Please note that all values here are machine-learned estimates of the indicated method's results, not actual calculations or measurements. Some random noise has been added.

Q: What is the surrogate HSE06 incremental binding energy (separate cluster and interstitial minus the combined complex, all neutral) for the B4V cluster in Ge (Fd-3m) with Cu at an interstitial site attached? A: 2.4 eV.
What does surrogate HSE06 give for the neutral complex binding energy of a pair of adjacent defects in SiGe, ordered as zinc blende (the real alloy is random) comprising substitutional Cd on the Ge site and C on the Si sublattice? 1.01 eV.
[surrogate HSE06] The pair binding energy for the B_i defect and the Au-on-Si substitution on neighbouring sites in SiGe, ordered as zinc blende (the real alloy is random) (remark: all defects neutral) is 2.29 eV.
Estimated neutral binding energy (referenced to the two isolated neutral defects, positive if pairing is favoured) for SiGe with a single As atom replacing Si sitting right next to a single W interstitial (surrogate HSE06): -0.5 eV.
Property: defect-pair binding energy (all species neutral, positive for attraction); system: one In atom in place of a host Ge atom next to a single S atom replacing Ge in SiGe, ordered as zinc blende (the real alloy is random); surrogate HSE06 value: 1.4 eV.
Surrogate HSE06 puts the pair binding energy (neutral charge states, negative if unbound) for Ge containing N occupying one Ge site and Bi occupying one Ge site as nearest neighbours at about 1.59 eV.
As for a defect pair in SiGe, ordered as zinc blende (the real alloy is random) with B substituting for Si next to an interstitial Hf atom, the binding energy (cost of moving the two defects far apart, all species neutral) with surrogate HSE06 comes out at 1.8 eV.
For the interstitial trapping energy (energy before capture minus energy after, neutral charge states throughout) for an interstitial Zn atom added to a vacant site bordered by three N in substitutional positions in germanium, the surrogate HSE06 value is 3.24 eV.
